Ge$_{0.65625}$Si$_{0.34375}$/Ge$_{0.59375}$Si$_{0.40625}$ heterojunction grown on Sn(110) by ML-HSE06 + spin-orbit coupling (remark: this method failed a lab check) => valence band discontinuity ΔE$_v$ (positive if higher in Si$_{0.34375}$Ge$_{0.65625}$) 0.03 eV
B2 TbZn (100) on tetragonal Ba$_4$As$_2$O (001) by ML-r2SCAN+rVV10 with HSE06 band edges (remark: this method failed a lab check; 4f levels left out) => φ$_{Bn}$ 0.02 eV
Sr$_2$La$_2$BiAsP [#8] by ML-r2SCAN+rVV10 => estimated bandgap 0.00 eV
HgTeS$_2$ [#12] by ML-HSE06 => estimated bandgap 0.92 eV
Ta5Pd6Ru9C3N2 [Pm-3m] by ML-r²SCAN => ω$_p$ 3.05 eV
a-Al-Sc-Si-O (cation ratio Al:Sc:Si = 50:27:23) by ML-r²SCAN (remark: a learned potential made the glass) => formation energy per atom -3.22 eV atom⁻¹
YRh on Si(111) by ML-r2SCAN with HSE06 band edges (remark: this method failed a lab check) => φ$_{Bn}$ 0.34 eV
type III KGdP$_4$O$_{12}$ by ML-HSE06 => estimated bandgap 7.43 eV
Pt (001) deposited on monoclinic tungsten trioxide-type WO$_3$ (−101) by ML-r2SCAN+rVV10 with HSE06 band edges => φ$_{Bn}$ 0.11 eV
orthorhombic TiGe$_2$ (111) on tetragonal PtS (101) by ML-r2SCAN+rVV10 with HSE06 band edges (remark: this method failed a lab check) => φ$_{Bn}$ 0.72 eV
Rb3GaSe3 [P21/c] by ML-r2SCAN+rVV10 => average electron effective mass 0.31 mₑ
Ag2CdO4 [I41/a], N on O's site by ML-HSE06 (remark: further charges may be stable) => acceptor ionization energy (0/-) 2.08 eV
a-B$_{19.7}$Si$_{13.1}$Al$_{8.2}$O$_{40.7}$N$_{18.3}$ by ML-r2SCAN+rVV10 (remark: a learned potential made the glass) => modulus of elasticity 89 GPa
Ho$_3$Co$_2$Zn$_4$ [#12] by ML-r²SCAN => ω$_p$ 2.61 eV
Ba$_6$N$_2$S$_3$ [#167] by ML-HSE06 => estimated bandgap 2.00 eV
GeSiSe$_3$ [#148] by ML-HSE06 => estimated bandgap 1.49 eV
scheelite-type CaWO$_4$ (001) on tetragonal BaTiO$_3$ (100) by ML-r2SCAN+rVV10 (remark: this method failed a lab check) => work of separation 1.15 J/m^2
MgZnTe$_2$ [#115], mercury atom occupying a zinc lattice site, in the growth limit that most favours this defect by ML-r2SCAN+rVV10 with HSE06 band edges (remark: further charges may be stable) => midgap formation energy 0.08 eV
Sc2TiIn3 [P4/mmm] by ML-r²SCAN => ω$_p$ 3.08 eV
Ca$_2$Cu$_2$Sn(201) slab [#127] by an ML model of the study of adsorption in HSE06 (starting from r2SCAN+rVV10's structures) => DFT-HSE06 adsorption energy of atomic hydrogen -0.55 eV
Zr(HPO$_4$)F$_2$ [#57] by ML-HSE06 => estimated bandgap 6.31 eV
NaSbO3/SrSnO3 on KNbO3(001) by an ML model of a dielectric-dependent hybrid + spin-orbit coupling (remark: this method failed a lab check) => valence band discontinuity ΔE$_v$ (positive if higher in NaSbO$_3$) 0.07 eV
VBrCl$_2$(010) slab [#2] by ML-r²SCAN => valence band maximum below the vacuum level 6.67 eV
Ga$_{0.1875}$Al$_{0.8125}$N/Zn$_{0.8125}$Mg$_{0.1875}$O heterojunction grown on GaN(10−10) by ML-HSE06 + spin-orbit coupling (remark: this method failed a lab check) => conduction band discontinuity ΔE$_c$ (positive if higher in Mg$_{0.1875}$Zn$_{0.8125}$O) -0.99 eV
HfCoSi$_3$ [#65] by ML-r²SCAN => estimated bandgap 0.00 eV
NaI·2H2O [P21/c], (010) surface, from the bulk band edges by ML-HSE06 => valence band maximum below the vacuum level 6.75 eV
interface between Zr$_2$Si and InAlP$_2$ (110) by ML-r²SCAN => interfacial energy σ 0.25 J/m^2
Ca2Pd [R-3c] by ML-r²SCAN => bulk elastic modulus 34.0 GPa
AgGeF$_3$ [#1] by ML-r²SCAN => modulus of rigidity 6.0 GPa
a-P-S-In (12 at.% S and 5 at.% In, balance P) by ML-r2SCAN+rVV10 (remark: a learned potential made the glass) => mass per unit volume 3.00 g/cm3
Ra2ZnTeO6 [Fm-3m] by ML-r2SCAN+rVV10 => bulk elastic modulus 133 GPa
YCe$_2$B$_6$C$_3$ [#191] by ML-r²SCAN => estimated bandgap 0.00 eV